Approximate values: calculated results with some random noise added.

The value we adopt for the approximate HSE06 partition energy in Si₀.₅Ge₀.₅ relative to Ge of interfacial Cl_i in Si₀.₅Ge₀.₅/Ge(001) (1.55×10¹⁴ per cm²) (remark: the alloy is an ordered stand-in) is about -0.18 eV.
According to approximate r2SCAN, the ΔE for solute transfer (bulk GaAs → bulk In₀.₂₅Ga₀.₇₅As) for Si in place of Ga or In at the interface of In0.25Ga0.75As on GaAs(001) (1.56×10¹⁴ per cm²) equals about 0.0 eV.
In the approximate r2SCAN description of Sn in place of Ge or Si at the interface of Ge on Si(001) (1.69×10¹⁴ per cm²), the E(impurity in Ge) − E(impurity in Si) is 0.07 eV.
Modelling sulfur occupying Ge or Si lattice sites at the interface of Si₀.₅Ge₀.₅ on (111)-oriented silicon (1.95×10¹⁴ per cm²) (remark: the alloy is an ordered stand-in) with approximate HSE06, one finds that the partition energy in Si₀.₅Ge₀.₅ relative to Si is about 0.04 eV.
For the ΔE for solute transfer (bulk GaAs → bulk In₀.₅Ga₀.₅P) of interstitial Cu at the In₀.₅Ga₀.₅P/GaAs(001) interface (1.56×10¹⁴ per cm²), approximate r2SCAN yields about -0.24 eV.
For substitutional Pb on Ge or Si sites at the Si/Si₀.₇₅Ge₀.₂₅(001) heterointerface (1.66×10¹⁴ per cm²) (remark: the alloy is an ordered stand-in), the partition energy ΔE (in Si − in Si₀.₇₅Ge₀.₂₅) expected from approximate r2SCAN is -0.01 eV.
Q: What is the approximate HSE06 ΔE for solute transfer (bulk In₀.₅Ga₀.₅As → bulk In₀.₅Al₀.₅As) for Sb replacing As at the interface between In₀.₅Al₀.₅As and the In₀.₅Ga₀.₅As(001) substrate (1.44×10¹⁴ per cm²)? A: about 0.0 eV.
With approximate HSE06, the ΔE for solute transfer (bulk GaN → bulk In₀.₂₅Ga₀.₇₅N) for Cd in place of Ga or In at the interface of In0.25Ga0.75N on GaN(0001) (2.85×10¹⁴ per cm²) (remark: a nearly equal site gives another shift) is -0.2 eV.
For the ΔE for solute transfer (bulk GaN → bulk In₀.₂₅Ga₀.₇₅N) of interstitial H at the In₀.₂₅Ga₀.₇₅N/GaN(0001) interface (2.85×10¹⁴ per cm²), approximate HSE06 yields about -0.5 eV.
Based on approximate HSE06, the partition energy ΔE (in Si − in Si₀.₇₅Ge₀.₂₅) for the Si/Si₀.₇₅Ge₀.₂₅(001) heterojunction with Cl incorporated interstitially at the interface (1.66×10¹⁴ per cm²) (remark: the alloy is an ordered stand-in) is estimated at 0.0 eV.
Within approximate HSE06, the partition energy ΔE (in Ge − in Si₀.₂₅Ge₀.₇₅) for Tl in place of Ge or Si at the interface of Ge on Si0.25Ge0.75(001) (1.59×10¹⁴ per cm²) (remark: the alloy is an ordered stand-in) comes to about -0.08 eV.
Approximate HSE06 ΔE for solute transfer (bulk GaAs → bulk In₀.₅Ga₀.₅P) for Te in place of As or P at the interface of In0.5Ga0.5P on GaAs(001) (1.56×10¹⁴ per cm²): about 0.2 eV.
For a system consisting of substitutional Mn on the Al or In site at the In₀.₅Al₀.₅As/InP(001) heterointerface (1.43×10¹⁴ per cm²), the approximate r2SCAN ΔE for solute transfer (bulk InP → bulk In₀.₅Al₀.₅As) is -0.1 eV.
The partition energy ΔE (in Si − in Si₀.₇₅Ge₀.₂₅) that approximate HSE06 assigns to Tl in place of Ge or Si at the interface of Si on Si0.75Ge0.25(001) (1.66×10¹⁴ per cm²) (remark: the alloy is an ordered stand-in) is 0.16 eV.
